Crystal, Symmetry, Method, Result
CdNd2O4, Fd-3m, ML-HSE06 hybrid DFT, ε_∞ 3.8
CaAg2SnTe4, I-42m, ML-HSE06 hybrid DFT, ε_∞ 7.2
InSbTe3, R3m, ML-r2SCAN meta-GGA, electronic dielectric permittivity ε_el (r2SCAN meta-GGA) 24
Cd2GaAsS2, P3m1, ML-r2SCAN meta-GGA, electronic dielectric permittivity ε_el (r2SCAN meta-GGA) 7.3
Sr9Cu3B14O33, P3m1, ML-HSE06 hybrid DFT, ε_∞ 2.9
Li4MgO3, R-3m, ML-r2SCAN meta-GGA, electronic dielectric permittivity ε_el (r2SCAN meta-GGA) 2.8
ZnGa6Ge3Se4, P1, ML-r2SCAN and r2SCAN+rVV10, ε_∞ 11
Ba2SiTe2Se2, P21/m, ML-HSE06 hybrid DFT, ε_∞ 5.6
BaAg2SiTe3S, Cm, ML-r2SCAN and r2SCAN+rVV10, ε_∞ 7.6
Cu3Ni2F10, Pa-3, ML-r2SCAN and HSE06, ε_∞ 2.5
FeTcB3MoO11, P1, ML-HSE06 hybrid DFT, ε_∞ 4.7
TiZnIn2Au2O9, P-1, ML-HSE06 hybrid DFT, ε_∞ 5.0
Ge2SiS6, I-42d, ML-HSE06 hybrid DFT, ε_∞ 5.1
GaSnO3, P-31m, ML-r2SCAN meta-GGA, electronic dielectric permittivity ε_el (r2SCAN meta-GGA) 4.0
BiB4O7, Cm, ML-r2SCAN meta-GGA, ε_∞ 4.2
SbMgO3, R3, ML-r2SCAN meta-GGA, ε_∞ 4.3
SnMn2O4(O2)2, Fddd, ML-r2SCAN and HSE06, ε_∞ 4.8
C14H10FNOS, Cc, ML-r2SCAN and r2SCAN+rVV10, ε_∞ 3.1
LuOBr, Pmmm, ML-HSE06 hybrid DFT, ε_∞ 3.7
Rb2GeSi6O15, P-1, ML-r2SCAN meta-GGA, electronic dielectric permittivity ε_el (r2SCAN meta-GGA) 2.5
Ho6Ta5V5Bi4O40, I-4m2, ML-r2SCAN meta-GGA, electronic dielectric permittivity ε_el (r2SCAN meta-GGA) 4.8
MgCo2O4, Pnma, ML-r2SCAN meta-GGA, ε_∞ 7.2
YGaO3, P21/m, ML-HSE06 hybrid DFT, ε_∞ 3.4
Cs2BaO2, R-3m, ML-HSE06 hybrid DFT, ε_∞ 3.6
ReMo2Te2Se4, P3m1, ML-HSE06 hybrid DFT, ε_∞ 13
MgZn2Se3, Cc, ML-r2SCAN meta-GGA, electronic dielectric permittivity ε_el (r2SCAN meta-GGA) 5.5
RbNbBr3ClO, C2, ML-r2SCAN meta-GGA, ε_∞ 3.7
KFeCl4, Pnma, ML-HSE06 hybrid DFT, ε_∞ 2.7
Ra2YInTe3S2, P21/m, ML-r2SCAN and r2SCAN+rVV10, ε_∞ 6.3
Zr2GeMo3O15, Pmc21, ML-HSE06 hybrid DFT, ε_∞ 3.3
CsRbPbSn, C2/c, ML-HSE06 hybrid DFT, ε_∞ 9
Li2SrMg2SiTe2, R-3m, ML-r2SCAN meta-GGA, electronic dielectric permittivity ε_el (r2SCAN meta-GGA) 7.5